Task: estimate the ML-r2SCAN+rVV10 result for a rhombohedral PdCoO$_2$(01-12)/tetragonal CuInSe$_2$(110) junction.
Answer: interface dipole potential step ΔV 0.19 eV